Machine-learning estimates, not calculations

With ML-hybrid DFT (HSE06), we obtain for W on Hf's site next to interstitial Li in HfO2 [Pca21] (remark: shallow levels aren't counted) a transition level above valence band (-2/-3) of 5.09 eV. With ML-hybrid DFT (HSE06), we obtain for the Li-H pair (Liᵢ–Hᵢ) in GaN (remark: shallow levels aren't counted) a transition level above valence band (+2/0) of 2.21 eV. With ML-predicted hybrid DFT (HSE06), we obtain for the Sc-B pair (Sc_{Zr}–B_{Zr}) in baddeleyite (ZrO₂) (remark: shallow levels aren't counted) a transition level above valence band (+1/0) of 0.75 eV. With ML-estimated hybrid DFT (HSE06), we obtain for the vacancy-Se pair (V_{Hf}–Se_{O}) in ZrHfO₄ [Pc] (alloy with ordered site occupancy) (remark: shallow levels aren't counted) a transition level above valence band (-2/-4) of 3.14 eV.